## monoclinic Sr6As2Te3O (C2/m)
ML-HSE06 results
estimated electronic band gap: 1.38 eV

## Y24.1Ta11.3O64.5 glass
ML-r²SCAN+rVV10 results
remark: a learned potential made the glass
energy of formation from the elements: -3.62 eV per atom

## film of cubic BaF2(111) on tetragonal K2PdCl4(001)
ML-r²SCAN+rVV10 with HSE06 band edges results
VBO (BaF2 relative to K2PdCl4): -3.07 eV

## tetragonal MnAlCdNi (P-4m2)
ML-r2SCAN results
bulk resistivity at room temperature: 14.5 μΩ·cm